Estimates, from a fitted model

# ML-estimated band gap [electron volts]; ML-estimated thermal conductivity [W/(m K)]; ML-estimated polycrystalline bulk modulus [GPa]; ML-estimated Debye temperature [K]; ML-estimated atomic volume [Å³/atom]
ScNb2NO5 | 2.5, 3.1, 197, 538, 11.27
Ag2Cd3Ge2Se8 | 1.5, 0.55, 46.4, 186, 26.0
AgSbPbTe0.4Se2.6 | 0.60, 0.30, 40.9, 162, 26.6
AgCu2VSe4 (silver copper vanadium selenide) | 1.1, 1.8, 32.9, 204, 23.1
K2TeI2Br4 | 1.7, 0.47, 15.0, 127, 36.8
Cu0.16In0.84Cr2Se4 (copper indium chromium selenide) | 1.0, 1.8, 65, 230, 21.9
ordered Ag2Se0.4S0.6 | 0.60, 0.29, 62, 156, 19.65
Y0.02Cd2AsSb0.98Se5 | 1.5, 0.53, 31.6, 179, 26.2